Machine-learning estimates, not calculations

HfZrO4 (space group Pc), V_Zr-V_Zr complex, an ordered alloy / surrogate HSE06 / binding energy associated with v_Zr(-4) + v_Zr(-2) → v_Zr–v_Zr(-6) -0.06 eV
3C-SiC (space group F4̄3m, no. 216), interstitial vanadium diffusion, 1+ charge state / ML-r2SCAN / migration barrier 2.84 eV
diamond (C), Pt occupying one C site immediately neighbouring substitutional N on the C site / ML-estimated HSE06 / Fermi-level-dependent binding energy at mid-gap 3 eV
ZrO2 (space group P42/nmc), interstitial W diffusion, tetragonal, charge +2 / estimated HSE06 / migration energy 2.31 eV
monoclinic HfO2 (space group P21/c), complex of a Co interstitial and an extra, interstitial O atom / ML-HSE06 / complex binding energy, Co_i(+1) + O_i(-2) → Co_i–O_i(-1) 0.86 eV
LiTaO3 (space group R3c), Zr interstitial in charge state +2, rhombohedral / ML-estimated HSE06 / hopping barrier for long-range diffusion 2.27 eV
rutile SnO2, nearest-neighbor pair of a carbon atom at an interstitial site and calcium in place of one tin atom / ML-HSE06 (remark: shallow levels aren't counted) / position of the +2/0 level above the VBM 2.65 eV
α-Al2O3, Cl on O's site next to Lu on Al's site / estimated HSE06 / binding energy of the complex formed via Cl_O(-1) + Lu_Al(0) → Cl_O–Lu_Al(-1) 0.42 eV
wurtzite GaN, Cd in place of one Ga atom next to a Si_N substitution / ML-predicted HSE06 / defect-pair binding energy for Cd_Ga(-1) + Si_N(0) → Cd_Ga–Si_N(-1) 0.41 eV
α-quartz SiO2, nearest-neighbor pair of an O interstitial and an extra, interstitial C atom / estimated HSE06 / fixed-charge binding energy for C_i(0) + O_i(-2) → C_i–O_i(-2) 1.21 eV
silicon, Sb_Si substitution paired with substitutional Se on the Si sublattice / estimated HSE06 / E_B (neutral) 0.78 eV
β-Si3N4, Se occupying one N site and substitutional Zr on the Si site on neighbouring sites / ML-estimated HSE06 (remark: shallow levels aren't counted) / ε(-2/-3) referenced to the valence band edge 5.6 eV